Surrogate-model predictions

Formula & Space group & System & Functional & Remark & Result \\
\hline
wurtzite AlN & P6$_{3}$mc & In substitutional on Al neighboring a Li substitutional on Al & ML-estimated HSE06 hybrid DFT & - & E$_{bind}$ (positive means attraction) for Fermi energy at the valence band edge 0.05 eV \\
monoclinic HfO$_{2}$ & - & Ba substitutional on Hf neighboring a Li substitutional on Hf & estimated HSE06 hybrid DFT & shallow levels aren't counted & transition level (-5/-3) above E$_{v}$ 2.83 eV \\
Ga1 In1 O4 Zn1 & P2/m & S substitutional on O neighboring a Sn substitutional on Ga, compositionally ordered alloy & ML-estimated HSE06 hybrid DFT & shallow levels aren't counted & transition level (+1/+3) above E$_{v}$ 0.6 eV \\
zinc-blende SiGe & F-43m & O on Ge's site next to interstitial Co, an ordered alloy & ML-predicted HSE06 hybrid DFT & shallow levels aren't counted & donor level (0/+1) above E$_{v}$ 0.61 eV \\
theta-Al$_{2}$O$_{3}$ & - & As substitutional on Al neighboring an O-on-Al antisite & ML-estimated HSE06 hybrid DFT & shallow levels aren't counted & acceptor level (-1/0) above E$_{v}$ 3.55 eV \\
ordered ferroelectric Hf$_{0.5}$Zr$_{0.5}$O$_{2}$ & - & $\mathrm{P_{i}}$ migration, triply positive & ML-predicted r2SCAN meta-GGA & - & migration barrier 1.77 eV \\
3C-SiC & - & migration of the $\mathrm{Y_{Si}}$–$\mathrm{V_{Si}}$ pair, singly positive & surrogate HSE06 hybrid DFT & - & migration barrier 6.66 eV \\
fluorite-type CaF$_{2}$ & - & $\mathrm{S_{i}}$ migration, doubly negative & ML-r2SCAN meta-GGA & - & migration barrier 0.92 eV \\
wurtzite GaN & P63mc & As on N's site next to F on N's site & ML-HSE06 hybrid DFT & shallow levels aren't counted & transition level (0/+2) above E$_{v}$ 2.37 eV \\
monoclinic Ga$_{2}$O$_{3}$ & - & Si substitutional on O neighboring an Y substitutional on Ga & ML-HSE06 hybrid DFT & - & E$_{bind}$ (positive means attraction) for $\mathrm{Si_{O}}^{+1}$ + $\mathrm{Y_{Ga}}^{0}$ -> ($\mathrm{Si_{O}}$–$\mathrm{Y_{Ga}}$)$^{+1}$ 0.25 eV \\
alpha-quartz GeO2 & P3121 & Ag on Ge's site next to Zr on Ge's site & ML-estimated HSE06 hybrid DFT & - & E$_{bind}$ (positive means attraction) for Fermi level at the host's own trapped hole's level 0.39 eV \\
rhombohedral LaAlO$_{3}$ & - & Cu substitutional on Al neighboring a missing La atom & ML-HSE06 hybrid DFT & - & E$_{bind}$ (positive means attraction) for $\mathrm{Cu_{Al}}^{0}$ + $\mathrm{V_{La}}^{-1}$ -> ($\mathrm{Cu_{Al}}$–$\mathrm{V_{La}}$)$^{-1}$ 0.83 eV \\
zinc blende ZnTe & - & Ag substitutional on Zn neighboring an Ag substitutional on Zn & ML-HSE06 hybrid DFT & - & E$_{bind}$ (positive means attraction) for $\mathrm{Ag_{Zn}}^{-1}$ + $\mathrm{Ag_{Zn}}^{-1}$ -> ($\mathrm{Ag_{Zn}}$–$\mathrm{Ag_{Zn}}$)$^{-2}$ -0.3 eV \\
zinc-blende InP & F-43m & B on In's site next to Si on In's site & estimated HSE06 hybrid DFT & - & E$_{bind}$ (positive means attraction) for Fermi energy at the conduction band edge -0.09 eV \\
zinc blende GaAs & F-43m & Cd substitutional on Ga neighboring a Sn substitutional on Ga & estimated HSE06 hybrid DFT & - & E$_{bind}$ (positive means attraction) for Fermi energy at the valence band edge 0.27 eV \\
tetragonal SrTiO$_{3}$ & - & $\mathrm{N_{i}}$ migration, net charge +5 & ML-r2SCAN meta-GGA & - & migration barrier 1.86 eV \\
diamond-cubic Ge & - & F substitutional neighboring a P substitutional & estimated HSE06 hybrid DFT & - & E$_{bind}$ (positive means attraction) for $\mathrm{F_{Ge}}^{0}$ + $\mathrm{P_{Ge}}^{+1}$ -> ($\mathrm{F_{Ge}}$–$\mathrm{P_{Ge}}$)$^{+1}$ 1.03 eV \\
monoclinic ZrO2 & P21/c & Se on O's site next to interstitial O & surrogate HSE06 hybrid DFT & - & E$_{bind}$ (positive means attraction) for neutral defects 1.05 eV \\
A-type La$_{2}$O$_{3}$ & - & missing La atom neighboring Ni at an interstitial site & ML-HSE06 hybrid DFT & - & E$_{bind}$ (positive means attraction) for neutral defects 5.08 eV \\
orthorhombic NiSi & - & migration of the $\mathrm{Ag_{Ni}}$–$\mathrm{V_{Ni}}$ pair & ML-predicted r2SCAN meta-GGA & - & migration barrier 2.47 eV \\
quartz (SiO$_{2}$) & P3$_{2}$21 & Mg substitutional on Si neighboring a Te substitutional on O & ML-predicted HSE06 hybrid DFT & shallow levels aren't counted & double acceptor level (-2/-1) below E$_{c}$ 2.73 eV \\
rutile SnO$_{2}$ & P4$_{2}$/mnm & missing Sn atom neighboring Li at an interstitial site & ML-HSE06 hybrid DFT & shallow levels aren't counted & donor level (0/+1) above E$_{v}$ 1.31 eV \\
diamond-cubic Si & - & $\mathrm{Mn_{i}}$ migration, singly negative & surrogate r2SCAN meta-GGA & - & migration barrier 0.75 eV \\
bixbyite Sc$_{2}$O$_{3}$ & - & Be substitutional on Sc neighboring the Sc self-interstitial & estimated HSE06 hybrid DFT & shallow levels aren't counted & double donor level (+1/+2) above E$_{v}$ 4.55 eV \\